These calculated values have been blurred a little, so none is exact

## m-hafnium dioxide, Sn_Hf–Nb_Hf center
approximate HSE06 results
Eb for (Nb_Hf-Sn_Hf)[+] formed from Nb_Hf[+] + Sn_Hf[0] (energy cost of separating the pair): -0.07 eV